A fitted model's guesses for known or invented materials (not first-principles results):

monoclinic Na2Ba7Al6F34 (C2/m) was studied in ML-r2SCAN shifted to the HSE06 gap, where its constringence equals 112. rhombohedral Cs5Tl3Ni8Cr12O48 (R3) was studied in ML-r2SCAN+U shifted to the HSE06 gap, where its constringence equals 14. triclinic ZnGa2SiS6 (P1) was studied in ML-r2SCAN shifted to the HSE06 gap, where its constringence equals 19. monoclinic Na3Sr2PaO6 (C2/m) was studied in ML-r2SCAN shifted to the HSE06 gap, where its constringence equals 43. Si10H11F4GaP2 (Cmc21) was studied in ML-r2SCAN+rVV10 shifted to the HSE06 gap, where its constringence equals 13. Within ML-r2SCAN+rVV10 shifted to the HSE06 gap, triclinic C18H26Mo4Hf6S14 (P-1) is found to have a constringence of 9. Within ML-r2SCAN shifted to the HSE06 gap, cubic K2NaIrF6 (Fm-3m) is found to have a constringence of 78. Within ML-r2SCAN shifted to the HSE06 gap, Ca2Mg2B2WO10 (Cmce) is found to have a constringence of 38.